In place of calculations or measurements, all entries below give a machine-learned model's estimate of what the named method would yield. Some random noise has been added.

In the surrogate HSE06 description of S at a site normally held by O with one vanadium atom in an interstitial position as its nearest neighbour in rutile TiO2, the neutral binding energy (referenced to the two isolated neutral defects, positive if pairing is favoured) is about 0.33 eV.
Our surrogate r2SCAN estimate of the best-site segregation energy for ZrGe (FeB type) on Si(111) with an interstitial Nb atom at the interface (remark: an idealized interface) is -1.72 eV.
Our surrogate r2SCAN estimate of the best-site segregation energy (interface minus semiconductor interior) for As occupying one Si site sitting between the Rh2Si (Co2Si type) film and the Si(110) surface (remark: an idealized interface) is -0.8 eV.
As for the Sr_B substitutional defect as a nearest neighbour of C at an interstitial site in BN (P63/mmc), the pair binding energy (neutral charge states, negative if unbound) with surrogate HSE06 comes out at 4.5 eV.
Surrogate r2SCAN+rVV10 predicts the work of separation (relaxed, with the impurity staying on whichever surface gives the lower energy) for an overlayer of Al(001) on rhenium diboride-type ReB2(10-10) with C at 7.7 atoms per nm² at the buried interface (remark: this method has passed no lab check, and failed one on pairs that react) to be 3.0 J/m2.
Method: surrogate HSE06; property: defect binding energy (pair and separate parts all uncharged, positive means bound); structure: the 1NN complex of Cd on the Si sublattice with a substitutional Mg atom in Si (Fd-3m); value: 1.1 eV.
We consider the Ir(111)/Na2O(111) (antifluorite structure) interface after the addition of a sheet density of 5.8e14 P atoms per cm² (remark: not checked against measurements), for which the surrogate r2SCAN relaxed work of adhesion is 0.38 J/m2.
Within the surrogate r2SCAN approximation, the film-substrate work of separation (including relaxation, with the impurity remaining on the surface where it is more stable) for Hf(0001) on rock salt-type LiCl(001) with 14.0 atoms of N per square nanometre trapped beneath the film (remark: not checked against measurements) takes the value 0.24 J/m².
The binding energy (separated minus paired, all defects neutral) obtained with surrogate HSE06 for the first-neighbour pair formed by an extra Zr atom between lattice sites and one Se atom in place of a host Si atom in Si is 1.38 eV.
The short answer is that the surrogate HSE06 binding energy of the added interstitial for Cr at an interstitial site attached to a vacant site bordered by one Sb in substitutional positions in Ge (Fd-3m) (remark: all defects neutral) is 2.8 eV.
Density functional theory with surrogate r2SCAN puts the segregation energy (final minus initial energy as the dopant leaves the semiconductor interior for the best interface site) for interstitial Ru at the plane of contact between Au and SiGe(110) (remark: an idealized interface) at -1.7 eV.
The association energy (energy released on pairing, with all species neutral) for a defect pair in Si (Fd-3m) with an extra Pd atom between lattice sites next to La at a site normally held by Si, according to surrogate HSE06, is 2.01 eV.
With surrogate HSE06, the binding energy (drop in energy from two distant neutral defects to one neutral pair) for a complex of the Cr_i defect and a vacancy left by a missing La atom at nearest-neighbour separation in La2O3 is 7.2 eV.
